Estimates from a network trained on simulations for known or invented materials (not calculations).

[ML-HSE06 on a learned potential's paths] Hf3MoN6 in P21/m, N migration by the vacancy mechanism, charge: -3, path: the easiest: migration barrier = 1.34 eV